Estimates only: a machine-learned model predicted what each named method would give, and no value below is a calculation or measurement. Some random noise has been added.

For the binding energy for F at a site normally held by Si immediately neighbouring Ba at a site normally held by Si in SiGe (remark: all defects neutral), the ML-HSE06 value is about 2.8 eV.
In the case of the Nb(110)/Ru-ended RuSi(111) (caesium chloride structure) junction incorporating Zr at an areal density of 9.4 nm^-2 (remark: not checked against measurements), the interfacial work of separation (both surfaces relaxed, impurity retained by the one that binds it more strongly) from ML-r2SCAN is 2.9 J/m².
In the case of the nearest-neighbour configuration of one Ag atom in place of a host Ge atom and an interstitial Na atom in germanium, the neutral-pair binding energy from ML-HSE06 is 1.1 eV.
[ML-r2SCAN+rVV10] The relaxed work of separation (cost per unit area of detaching the film, with the impurity on the more favourable face) for an interface holding an amount of H equivalent to 1.33 ML between In(101) and fluorite-type CeO2(111) (remark: this method failed a lab check: a work of adhesion's change between two substrates) is 0.4 J/m².
